Surrogate-model predictions for real and hypothetical materials

| Formula | Symmetry | Case | Functional | Remark | Result |
|---|---|---|---|---|---|
| cubic CoAl(110) on a monoclinic AlWO$_{4}$(20-1) substrate | - | - | ML-r2SCAN+rVV10 | this method failed a lab check | ideal work of separation (W$_{sep}$) 1.44 J m⁻² |
| Pb8MnSi6O21 | R-3c | (01-15) surface, from the bulk band edges | ML-HSE06 | - | ionization energy 5.93 eV |
| ClInS | P2$_{1}$/c | - | ML-r2SCAN+rVV10 | - | electron effective mass 0.37 m_e |
| Cs$_{2}$Li$_{2}$O$_{4}$Pu | C2/m | - | ML-r2SCAN | - | estimated bandgap energy 1.19 eV |
| monoclinic NdTcO4(CO3) | P2_1, #4 | (100) surface plane | ML-r2SCAN+rVV10 | 4f levels left out | ionization energy 8.52 eV |
| amorphous Si66Sc34 oxide | - | - | ML-HSE06 | a learned potential made the glass | estimated electronic band gap taking tail states into account 5.62 eV |
| Cs4Mn3F10 | P21/c | - | ML-HSE06 | - | estimated bandgap energy 5.07 eV |
| CLa$_{4}$Sn$_{3}$ | I4/mmm | - | ML-r2SCAN | - | estimated bandgap energy 0.00 eV |
| AgCo$_{2}$La$_{6}$ | P4/mmm | - | ML-r2SCAN | - | estimated bandgap energy 0.00 eV |
| amorphous Si-Sc-O (cation ratio Si:Sc = 77:23) | - | - | an ML model of a learned potential | - | mass density ρ$_{m}$ 2.44 g/cm^3 |
| CaCo$_{2}$Gd$_{2}$O$_{7}$ | P2$_{1}$ | - | ML-r2SCAN+U | - | formation enthalpy -2.64 eV/atom |
| BaGa$_{4}$In$_{4}$Sc$_{4}$Y$_{5}$ | P3m1 | - | ML-r2SCAN | - | formation enthalpy -0.60 eV/atom |
| tetragonal MnPt(101) on an orthorhombic BaSiO$_{3}$(001) substrate | - | - | ML-r2SCAN+rVV10 | this method failed a lab check | ideal work of separation (W$_{sep}$) 0.94 J m⁻² |
| ScNi2In | Pmma | - | ML-r2SCAN | - | plasma frequency ω$_{p}$ 4.04 eV |
| amorphous Sc38Na33Ti29 oxide | - | - | ML-r2SCAN+rVV10 | a learned potential made the glass | modulus of elasticity 87 GPa |
| LiW2O4I2Br3 | C2/c | (312) surface | ML-r2SCAN | - | meta-GGA (r2SCAN) adsorption energy for *H 0.06 eV |
| P213 FeSi(110) on R-3c Ga2O3(01-12) | - | - | ML-r2SCAN+rVV10 with HSE06 band edges | - | valence-band offset (FeSi minus Ga$_{2}$O$_{3}$) 3.20 eV |
| Ge2ON2 | P1 | S on N's site | ML-HSE06 | further charges may be stable | E(+/0) - E$_{VBM}$ 3.56 eV |
| β-AlGaO$_{3}$/β-Al$_{0.75}$In$_{0.25}$GaO$_{3}$ heterojunction, (001) orientation, at the in-plane lattice constant of β-Al$_{0.25}$Ga$_{1.75}$O$_{3}$ | - | - | an ML model of a dielectric-dependent hybrid with spin–orbit coupling | this method failed a lab check | valence-band offset (β-AlGaO$_{3}$ minus β-Al$_{0.75}$In$_{0.25}$GaO$_{3}$) -0.09 eV |
| amorphous La72Bi28 oxide | - | - | ML-r2SCAN | a learned potential made the glass | dielectric constant κ (static) 24.2 |
| amorphous Si64Ta26Al10 oxynitride with 19% N | - | - | ML-r2SCAN | a learned potential made the glass | formation energy E$_{f}$ -2.50 eV/atom |
| NPbTh | P4/nmm | (102) slab | ML-r2SCAN | - | vacuum work function 3.20 eV |
| lead in silver at 500 K | - | - | ML-r2SCAN | - | Gibbs free energy of grain boundary segregation -0.32 eV |
| amorphous Te-Al (44 at.% Al, balance Te) | - | - | ML-r2SCAN+rVV10 | a learned potential made the glass | ΔE$_{f}$ -0.37 eV/atom |
| BaIn$_{2}$Pt$_{3}$ | P6/mmm | - | ML-r2SCAN | - | plasma frequency ω$_{p}$ 5.17 eV |
| SnSe2 | I-42d | V on Sn's site, in the growth that favours it most | ML-r2SCAN+rVV10 with HSE06 band edges | further charges may be stable | defect formation energy with E$_{F}$ halfway between the VBM and CBM 0.87 eV |
| Ba4Zr3AsO12 | C2 | (20-3) surface, from the bulk band edges | ML-HSE06 | - | ionization energy 4.51 eV |
| Ta$_{2}$Si/β-Ga$_{2}$O$_{3}$(001) stack | - | - | ML-r2SCAN with HSE06 band edges | this method failed a lab check | n-type SBH 0.07 eV |
| Mn2CrGe | Imm2 | Mn migration by the vacancy mechanism, path: the easiest | ML-r2SCAN on a learned potential's paths | - | E$_{mig}$ 0.70 eV |
| N$_{3}$Ta$_{2}$Zr | P-3m1 | - | ML-PBEsol | - | ρ(300 K) 17.9 μΩ cm |
| amorphous Zr52Hf23Al22Sr3 oxynitride with 32% N | - | - | ML-r2SCAN+rVV10 | a learned potential made the glass | ΔE$_{f}$ -2.90 eV/atom |
| Ta$_{3}$B$_{4}$/ZnO(000-1) stack | - | - | ML-r2SCAN | - | interfacial energy σ -0.53 J m⁻² |